Sc4MnAlSi2 [I4/mcm]; ML-DFT-r2SCAN; magnitude of the spin polarisation P at the Fermi energy 3 %